Machine-learning estimates, not calculations

Pnnm CrB4(101) on Fdd2 Ag2O3(010) by ML-predicted r2SCAN+rVV10 (remark: this method failed a lab check: work of separation) → W_sep 6.21 J/m²
P4/mbm Nb3Si2(110) on C2/m MgV2O6(001) by ML-predicted r2SCAN+rVV10 (remark: this method failed a lab check: work of separation) → W_sep 2.67 J/m²
Ta2B(001)/ScAl3(100) by ML-predicted r2SCAN+rVV10 → W_sep 4.18 J/m²
TiAl(101) in contact with C-terminated WC(0001) by ML-predicted r2SCAN+rVV10 (remark: this method has passed no lab check, and failed one on pairs that react) → W_sep 7.76 J/m²
Sn(100) in contact with LiGaO2(010) by ML-predicted r2SCAN+rVV10 (remark: this method failed a lab check: a work of adhesion's change between two substrates) → W_sep 0.86 J/m²
TiSi2(001) (Fddd)/HfSiS(001) by ML-predicted r2SCAN+rVV10 → W_sep 0.91 J/m²
RuB2(110)/CsO(011) by ML-predicted r2SCAN+rVV10 (remark: this method failed a lab check: work of separation) → W_sep 0.7 J/m²
PtAl(100)/KF(100) by ML-predicted r2SCAN+rVV10 (remark: this method failed a lab check: work of separation) → W_sep 0.56 J/m²
monoclinic Ga2O3(100)/cubic CuI(100) by ML-predicted r2SCAN+rVV10 → W_sep 0.4 J/m²
AgYTe2(101)/ThS2(001) by ML-predicted r2SCAN+rVV10 → W_sep 1.12 J/m²
V6Si5(110)/SmRh(111) by ML-predicted r2SCAN+rVV10 → W_sep 3.69 J/m²
HfW2(100)/MgPd(111) by ML-predicted r2SCAN+rVV10 → W_sep 3.96 J/m²
Cc Cu2GeSe3(010) on I4/mcm AgAuF4(110) by ML-predicted r2SCAN+rVV10 → W_sep 0.72 J/m²
Fe(110) in contact with B-terminated VB2(0001) by ML-predicted r2SCAN+rVV10 (remark: this method has passed no lab check, and failed one on pairs that react) → W_sep 5.06 J/m²
P4/mmm FePt(100) on Im-3m Cr(110) by ML-predicted r2SCAN+rVV10 → W_sep 4.85 J/m²
Ni3Si(100)/NiSi(001) by ML-predicted r2SCAN+rVV10 → W_sep 4.56 J/m²
Tl(0001) in contact with V-terminated SrVO3(001) by ML-predicted r2SCAN+rVV10 (remark: this method has passed no lab check, and failed one on pairs that react) → W_sep 0.7 J/m²
Fd-3m Pd13Te3(111) on R-3m RbSmSe2(0001) by ML-predicted r2SCAN+rVV10 (remark: this method failed a lab check: work of separation) → W_sep 0.62 J/m²
B6P(10-11)/GaSb(110) by ML-predicted r2SCAN+rVV10 → W_sep 2.12 J/m²
GaGeTe(0001)/Hf2N2S(0001) by ML-predicted r2SCAN+rVV10 → W_sep 0.31 J/m²
CoSi2(110)/TiW(111) [bcc (111)] by ML-predicted r2SCAN+rVV10 → W_sep 4.57 J/m²
BeTe(111)A/CdBr2(0001) [4H polytype] by ML-predicted r2SCAN+rVV10 → W_sep 0.29 J/m²
NaH(100)/ScVO4(101) by ML-predicted r2SCAN+rVV10 → W_sep 0.92 J/m²
P6/mmm SrPd5(0001) on Fd-3m PrMg2(111) by ML-predicted r2SCAN+rVV10 → W_sep 3.76 J/m²